Machine-learning estimates:

With ML-r²SCAN, we obtain for Y3C3S3N11 (P4bm, #100) a mean sound speed of 3.8 km/s.
With ML-r²SCAN, we obtain for Ni5Cu2In (I4/mmm, #139) a mean sound speed of 3.1 km/s.
With ML-r2SCAN+rVV10, we obtain for Ta2Se2O11 (R-3m) a mean sound speed of 3.1 km/s.
With ML-r²SCAN, we obtain for Pt9NiLa2 (P4/mmm, #123) a mean sound speed of 2.1 km/s.